Estimates, from a fitted model

Columns: ML-estimated refractive index; ML-estimated volume per atom [Å^3]; ML-estimated total thermal conductivity [W/(m K)]; ML-estimated Youngs modulus [GPa]; ML-estimated heat of formation [eV/atom]
K3Ca0.4Ni1.6F7, 1.4 14.58 2.52 72 -2.87
Si3NaGaO8, 1.6 12.93 2.36 80 -2.90
RbScGe2O6, 1.7 14.45 3.10 115 -2.53
KHSeO4, 1.5 14.88 1.35 29.5 -1.27
KTiAlO4, 1.7 15.73 2.70 73 -3.13
ZrBr4, 2.0 33.3 0.93 16.0 -1.58
Zn0.8924Ni0.0776Mg0.014Fe0.01Ca0.006CO3, 1.8 9.72 3.12 129 -1.68
Rb3V3PtO11, 1.9 16.72 1.54 47.1 -2.13
MnTi2O2(PO4)2, 1.9 11.87 2.45 138 -2.82
SrAl2Ge2O8, 1.6 14.34 2.69 94 -2.81
Ba3Cl2O2, 1.8 25.4 1.34 52 -3.02
Ag3SbSe3 (R3m), 3.4 24.1 0.257 18.5 -0.18
K2AgLuCl6, 1.6 27.9 0.64 25.4 -2.10
RbNaLaP2CO9, 1.6 13.83 1.72 75 -2.72
Ba6Sr6Hf4Ge3O26, 1.9 15.26 1.64 156 -3.23
Sr1.7Ge0.3TeF2, 2.2 22.5 1.43 68 -3.03
KNaSeO4, 1.5 15.70 1.58 43.2 -1.61
ErInO3, 2.0 13.82 9.5 175 -2.95
Ca0.0095Mg0.0536Zr0.063Al0.874N, 2.2 10.86 9.0 262 -1.61
Mn2SCl2O3, 1.7 17.68 1.89 39.9 -1.60
F2, 1.4 15.15 2.33 8.9 -0.22
KHgBr3, 1.9 33.1 0.360 20.2 -1.17
Dy2FeO4, 2.0 13.34 2.95 149 -3.18
Cs3LiFeCl6 (No. 167), 1.6 29.7 0.63 22.5 -1.96
Tl2SiO3, 2.1 18.42 1.67 40.7 -1.92
Cs2TbTeBr9, 1.9 37.3 0.287 14.8 -1.48
Cd(NH3)2Br2, 1.7 13.57 1.47 26.4 -0.60
Rb2PtBr6, 2.1 31.6 0.65 17.8 -1.19
Na2ZrH6, 1.9 10.52 3.85 65 -0.39
Mg0.1H2Zn1.9SiO5, 1.6 11.45 3.87 72 -2.04
YNa(CO3)2, 1.6 11.74 2.69 81 -2.37
CaSm2Se4 (No. 62), 2.7 27.1 1.44 67 -2.17